Estimates, from a fitted model

Columns: ML-estimated θ_D [K]; ML-estimated elastic modulus [gigapascals]; ML-estimated polycrystalline bulk modulus [GPa]; ML-estimated energy of formation [eV/atom]; ML-estimated melting point [K]
H12AuNO4, 263 22.2 18.9 -0.66 400
Li4GeC4O10, 466 67 43.3 -1.82 817
CaAsRh, 295 109 94 -0.95 1574
Cu2LuSi2, 386 178 122 -0.54 1674
Nb5GaB2, 504 331 213 -0.53 2315
MgMn3, 390 134 79 -0.03 1328
Sr2Os2O7, 402 167 150 -2.01 1760
BaCo2Al1.8Fe7.2, 351 134 99 -0.11 1388
orthorhombic ErFe6Si6 (space group Cmcm, orthorhombic), 601 290 181 -0.46 1643
ordered Hf0.5Ti0.5Si, 500 257 152 -0.83 2354
Rb2Nd2Si6P6Se7, 231 45.7 29.1 -0.90 1299
TaBiTe2, 139 51 45.7 -0.37 1297
NdCo2Cu9, 307 125 123 -0.04 1166
Ba5Ga4Bi5, 154 47.3 34.3 -0.76 1122
ZnTeSe2, 194 45.3 31.1 -0.35 814
Sr2CuTe0.52W0.48O6, 395 150 132 -2.33 1799
PtCo3N, 347 216 230 -0.10 1459
Pd4SiNi, 305 170 182 -0.39 1394
Ca4Se7Pd8, 233 74 86 -0.94 1353
BaMg5, 284 41.0 27.7 -0.06 865
YAu2, 234 123 109 -0.81 1808
Ba2CuTe0.6W0.4O6, 354 136 109 -2.29 1744
SrYb2.7Er0.3, 122 24.3 16.9 -0.08 1033
YCu4Al8, 484 170 110 -0.31 1292